Machine-learning estimates, not calculations

crystal & symmetry & system & functional & result \\
\hline
4H-SiC & P63mc & nearest-neighbor pair of a P_C substitution and substitutional Au on the C sublattice & ML-HSE06 & equilibrium binding energy at mid-gap 0.58 eV \\
m-HfO2 & - & nearest-neighbour pair of Zr substituting for Hf and the Hf interstitial & surrogate HSE06 & pair binding energy (Zr_Hf(0) + Hf_i(-2) → Zr_Hf–Hf_i(-2)) 0.65 eV \\
hexagonal GaN & - & nearest-neighbour pair of Si on the N sublattice and one C atom in place of a host Ga atom & ML-HSE06 & association energy for C_Ga(+1) + Si_N(+3) → C_Ga–Si_N(+4) 2.58 eV \\
α-Al2O3 & - & complex of Fe at an Al site and La in place of one Al atom & estimated HSE06 & binding energy (positive if they attract) (between neutral defects) 0.31 eV \\